Estimates, from a fitted model

Columns: ML-estimated band gap [electron volts]; ML-estimated temperature of fusion [K]; ML-estimated atomic volume [Å^3]
B3Ca7F5O9 = 6.50 1710 12.73
PdCs4I6 = 1.68 721 47.1
PdIn2Br8 = 2.18 504 32.1
tristrontium diantimonide = 1.20 1695 36.7
Tb1.1Pr0.9O3 = 4.74 2407 14.94
LaCo0.6Ni0.4O3 = 0.46 1809 11.43
Sn2SbS0.89Se1.11I3 = 1.55 680 33.4
Ir0.62Ru0.38Se2 = 0.60 1447 18.59